## amorphous Se-As-Zn (41 at.% As and 10 at.% Zn, balance Se)
ML-r2SCAN+rVV10 results
remark: a learned potential made the glass
average coordination number: 2.7